Surrogate-model predictions

Formula, Symmetry, Case, Method, Result
ordered Hf0.5Zr0.5O2, "Pc, no. 7", "pair made of a phosphorus-on-oxygen substitution and interstitial iron, chemically ordered alloy", ML-estimated HSE06, binding energy (positive if they attract) (P_O(-1) + Fe_i(0) → P_O–Fe_i(-1)) 0.53 eV
monoclinic HfO2, P21/c, Mg on Hf's site next to interstitial Na, surrogate HSE06, binding energy (positive if they attract) (Fermi level at the conduction band's bottom) 0.87 eV